These calculated values have been blurred a little, so none is exact

Within approximate HSE06, Se on a lattice site in c-Si is found to have a (+/0) thermodynamic transition level above the valence band edge of 0.79 eV.
Within approximate HSE06, Ge on Ga's site next to N on O's site in beta-Ga2O3 (space group C2/m) (remark: Ge_Ga–N_O(+5) is lower with its parts further apart; Ge_Ga–N_O(+5) may not be converged; the host may rearrange around Ge_Ga–N_O(+3)) is found to have a (5+/3+) thermodynamic transition level above the valence band edge of 0.34 eV.
The complex formed by a Se vacancy defect and Se-site Cl in 2H-WSe2 (space group No. 194) was studied in approximate HSE06, where its pairing energy for neutral defects (isolated defects minus complex) equals 0.84 eV.
Vanadium diffusing interstitially in zinc-blende InP (doubly positive, unpaired electrons: 3) was studied in approximate r2SCAN, where its 3D migration barrier equals 1.52 eV.
Within approximate HSE06, the complex formed by Hf-site Ta and Hf-site Sc in ordered Hf0.5Zr0.5O2 (space group No. 7) (alloy with ordered site occupancy) is found to have a pairing energy for Sc_Hf (q = -1) + Ta_Hf (q = 0) → (Sc_Hf–Ta_Hf) (q = -1) (isolated defects minus complex) of 0.04 eV.
A vacancy of Se next to a vacancy of Zn in zinc-blende ZnSe (space group F-43m) was studied in approximate HSE06 (remark: the host may rearrange around v_Se–v_Zn(+2)), where its pairing energy for Vac_Se (q = +2) + Vac_Zn (q = 0) → (Vac_Se–Vac_Zn) (q = +2) (isolated defects minus complex) equals 0.72 eV.
The complex formed by an O vacancy defect and a Mg vacancy defect in periclase (MgO) was studied in approximate HSE06, where its (0/−) thermodynamic transition level above the valence band edge equals 3.76 eV.
The complex formed by a Ga vacancy defect and Ga-site Si in ZnGaInO4 (space group No. 10) (alloy with ordered site occupancy) was studied in approximate HSE06 (remark: the host may rearrange around Si_Ga–v_Ga(+1); Si_Ga–v_Ga can rearrange into a lower defect), where its (+/2−) thermodynamic transition level above the valence band edge equals 1.27 eV.